Surrogate-model predictions

With surrogate r2SCAN+rVV10, we obtain for a film of hexagonal Ti₃Se₄ (112̄0) on fcc Cu (100) a work of separation of 1.18 J m-2. Calculations on a film of hexagonal Tc (101̄1) on cubic FeNi₃ (110) with surrogate r2SCAN+rVV10 yield a work of separation of 5.32 J m-2.